Estimates for ideal, clean interfaces

ML-predicted r2SCAN+rVV10 predicts that BaZrN2(001) [P4/nmm]/TmOI(001) [P4/nmm] has a work of separation W_sep of 0.4 J/m2.

ML-predicted r2SCAN+rVV10 gives Nb3Te(110) [Pm-3n]/ScB2(11-20) [P6/mmm] a work of separation W_sep of 4.4 J/m2.

ML-predicted r2SCAN+rVV10 gives Sr4P2O(110) [I4/mmm]/Rb2P3(111) [Fmmm] a work of separation W_sep of 0.5 J/m2.

ML-predicted r2SCAN+rVV10 predicts that Au(110) [Fm-3m]/GaAs(111)A [F-43m] (remark: this method failed a lab check: work of separation) has a work of separation W_sep of 1.9 J/m2.

ML-predicted r2SCAN+rVV10 predicts that I4/mmm NbPd3(101) on Fm-3m SrTe(100) (remark: this method failed a lab check: work of separation) has a work of separation W_sep of 1.4 J/m2.

ML-predicted r2SCAN+rVV10 gives CaAg(111) [Cmcm]/SrMg2N2(0001) [P-3m1] (remark: this method failed a lab check: work of separation) a work of separation W_sep of 1 J/m2.

ML-predicted r2SCAN+rVV10 predicts that La10Si8O3(10-10) [P6/mmm]/ThP(100) [Fm-3m] has a work of separation W_sep of 1.4 J/m2.

ML-predicted r2SCAN+rVV10 predicts that P6222 TaGe2(0001) on P-6m2 MoC(11-20) has a work of separation W_sep of 3.8 J/m2.

ML-predicted r2SCAN+rVV10 gives V8N(100) [P42/mnm]/BaMg2As2(10-11) [P-3m1] (remark: this method failed a lab check: work of separation) a work of separation W_sep of 1.8 J/m2.

ML-predicted r2SCAN+rVV10 gives TaN(100) [Fm-3m]/LaMg(100) [Pm-3m] a work of separation W_sep of 1.9 J/m2.

ML-predicted r2SCAN+rVV10 gives PdGa(100) [P213]/Ca2Ge(001) [Pnma] (remark: this method failed a lab check: work of separation) a work of separation W_sep of 1.8 J/m2.

ML-predicted r2SCAN+rVV10 gives BeTe(110) [F-43m]/RbAlF4(100) [P4/mbm] a work of separation W_sep of 0.5 J/m2.

ML-predicted r2SCAN+rVV10 predicts that BaNiO3(11-20) [P63/mmc]/TbN(100) [Fm-3m] has a work of separation W_sep of 2.2 J/m2.

ML-predicted r2SCAN+rVV10 predicts that Fm-3m Au(100) on Pm-3m LaZn(110) has a work of separation W_sep of 2.9 J/m2.

ML-predicted r2SCAN+rVV10 predicts that Cmcm TaB(010) on I-43d Cu15Si4(110) has a work of separation W_sep of 4.5 J/m2.

ML-predicted r2SCAN+rVV10 predicts that Nb3Al2C(110) [P4132]/Pd(110) [Fm-3m] has a work of separation W_sep of 4.9 J/m2.

ML-predicted r2SCAN+rVV10 gives LaGa2(10-12) [P6/mmm]/K2HgO2(001) [I4/mmm] (remark: this method failed a lab check: work of separation) a work of separation W_sep of 1.5 J/m2.

ML-predicted r2SCAN+rVV10 gives Fm-3m Fe3Si(110) on Pm-3m Pd3Sn(110) a work of separation W_sep of 3.6 J/m2.

ML-predicted r2SCAN+rVV10 predicts that Pmn21 Ag3PS4(010) on R-3m RbHoSe2(0001) has a work of separation W_sep of 0.3 J/m2.

ML-predicted r2SCAN+rVV10 gives rock salt-type NaCl(110) with a Ce(001) overlayer (remark: this method failed a lab check: a work of adhesion's change between two substrates) a work of separation W_sep of 0.6 J/m2.

ML-predicted r2SCAN+rVV10 predicts that Pt3Te4(0001) [R-3m]/Na2Se(111) [Fm-3m] (remark: this method failed a lab check: work of separation) has a work of separation W_sep of 0.3 J/m2.

ML-predicted r2SCAN+rVV10 predicts that R-3m KErS2(0001) on I41/amd ScPO4(100) has a work of separation W_sep of 0.3 J/m2.

ML-predicted r2SCAN+rVV10 predicts that Im-3m Mo(110) on Pm-3n V3Ge(111) has a work of separation W_sep of 4.8 J/m2.

ML-predicted r2SCAN+rVV10 predicts that Sr-terminated orthorhombic perovskite-type SrZrO3(010) with a Ce(111) overlayer (remark: this method failed a lab check: a work of adhesion's change between two substrates) has a work of separation W_sep of 1.3 J/m2.

ML-predicted r2SCAN+rVV10 predicts that Fm-3m Co(111) on Fm-3m Al(100) has a work of separation W_sep of 3.8 J/m2.

ML-predicted r2SCAN+rVV10 gives tugarinovite-type MoO2(100) with a CuAu(101) overlayer (remark: this method has passed no lab check, and failed one on pairs that react) a work of separation W_sep of 1.3 J/m2.

ML-predicted r2SCAN+rVV10 predicts that Pt3Si(11-1) [C2/m]/Ba3P2O8(0001) [R-3m] (remark: this method failed a lab check: work of separation) has a work of separation W_sep of 0.8 J/m2.

ML-predicted r2SCAN+rVV10 predicts that Sr(111) on Ti-ended Ti5Si3(10−11) (Mn5Si3 structure) (remark: this method has passed no lab check, and failed one on pairs that react) has a work of separation W_sep of 1.7 J/m2.

ML-predicted r2SCAN+rVV10 predicts that TiAl(101) [P4/mmm]/RbTmS2(10-14) [R-3m] (remark: this method failed a lab check: work of separation) has a work of separation W_sep of 1.2 J/m2.

ML-predicted r2SCAN+rVV10 predicts that Th(111) [Fm-3m]/CuAl2(110) [I4/mcm] has a work of separation W_sep of 2.6 J/m2.

ML-predicted r2SCAN+rVV10 gives Rh(111) [Fm-3m]/CsHgF3(110) [Pm-3m] (remark: this method failed a lab check: work of separation) a work of separation W_sep of 1.2 J/m2.

ML-predicted r2SCAN+rVV10 predicts that M′-fergusonite-type YTaO4(−111) with a Co(0001) overlayer (remark: this method failed a lab check: a work of adhesion's change between two substrates) has a work of separation W_sep of 1.2 J/m2.